| Crystal | Symmetry | Method | Magnetisation μ_0M [T] |
|---|---|---|---|
| monoclinic Mn8C2Ge3 | C2/m | ML-r2SCAN | 0.010 |